Estimated by a model fitted to DFT

Task: estimate the ML-estimated r2SCAN+rVV10 result for P21/c Ca3WO6(010) on Fm-3m CeO2(110).
Answer: work of separation 1.4 J/m²

Q: What does ML-estimated r2SCAN+rVV10 give for hexagonal YB₂(112̄0)/orthorhombic Cr₃C₂(001)?
A: The work of separation is 4.3 J/m².

Q: What does ML-estimated r2SCAN+rVV10 give for cubic Co₂MnAl(100)/hexagonal Ni₃N(0001)?
A: The work of separation is 4.6 J/m².

Task: estimate the ML-estimated r2SCAN+rVV10 result for orthorhombic Ca₂Ge(001)/trigonal AgScSe₂(101̄2).
Answer: work of separation 1.2 J/m²

Q: What does ML-estimated r2SCAN+rVV10 give for cubic SrTl(111)/rhombohedral AlF₃(101̄1) (remark: this method failed a lab check: work of separation)?
A: The work of separation is 0.9 J/m².

Q: What does ML-estimated r2SCAN+rVV10 give for rhombohedral CuInO₂(112̄0)/tetragonal Ag₄SiO₄(110)?
A: The work of separation is 1.2 J/m².

Q: What does ML-estimated r2SCAN+rVV10 give for Fm-3m Fe3Al(100) on Pnma Sb2Se3(101) (remark: this method failed a lab check: work of separation)?
A: The work of separation is 2.4 J/m².

Q: What does ML-estimated r2SCAN+rVV10 give for orthorhombic Cr₃C(010)/orthorhombic Ga(001)?
A: The work of separation is 3.9 J/m².

Q: What does ML-estimated r2SCAN+rVV10 give for W(110) (Im3̄m)/orthorhombic Ca₂Ge(001) (remark: this method failed a lab check: work of separation)?
A: The work of separation is 2.2 J/m².

Task: estimate the ML-estimated r2SCAN+rVV10 result for cubic Be₂C(111)/rhombohedral Al₂O₃(0001).
Answer: work of separation 1.4 J/m²

Q: What does ML-estimated r2SCAN+rVV10 give for orthorhombic ZrPtGe(001)/trigonal PtTe₂(0001)?
A: The work of separation is 1.4 J/m².

Q: What does ML-estimated r2SCAN+rVV10 give for orthorhombic ZrSi₂(010)/cubic TiN(100)?
A: The work of separation is 1.9 J/m².

Task: estimate the ML-estimated r2SCAN+rVV10 result for cubic ThN(110)/orthorhombic NiSi(111).
Answer: work of separation 3.2 J/m²

Q: What does ML-estimated r2SCAN+rVV10 give for orthorhombic SrCaSn(100)/trigonal La₂O₂S(0001)?
A: The work of separation is 0.7 J/m².

Task: estimate the ML-estimated r2SCAN+rVV10 result for tetragonal ZrS(001)/cubic LaTe(100).
Answer: work of separation 0.8 J/m²

Task: estimate the ML-estimated r2SCAN+rVV10 result for cubic InTe(100)/orthorhombic NiSi(001).
Answer: work of separation 1.3 J/m²